Estimates, from a fitted model

# ML-estimated band gap [eV]
In0.09Ga0.91N | 2.94
Li2Cd0.95Zn0.05SnS4 | 2.90
CsGdZn0.85Sr0.15S3 | 3.64
C14H7ClN1.98Y0.02 | 1.51
Al2Tl2SiSe6 | 2.43
Ti2Gd2Se2O5 | 1.17
MnNiTm2O6 | 1.67
GdCsSe2 | 3.07
Cd4EuB3O10 | 3.11
Sr4As2Se | 1.44
Ta0.4Ti0.6S2 (P-3m1) | 0.45
Cd0.5Cu2Pb0.5O2 | 1.96
Ba4Ti1.7Ir1.3O10 | 0.97
Cd0.05In0.95Se0.1As0.9 | 0.56
Sr2.85Ca0.15CoTaO7 | 2.19
Cs2VO11Cl3 | 3.50
InP0.95Sb0.05 | 1.23
Fe2BP2.92V0.08O12 | 3.35
CoGe0.1Ti1.9O10P2 | 2.51
In0.8Co0.16As0.84P0.2 | 0.61
HgTeI0.8Br0.2 | 1.80
Zr0.5B0.5N1.15 | 3.06
GeFeS3 | 1.70
Mg2Ge0.89Si0.11 (Fm-3m) | 0.70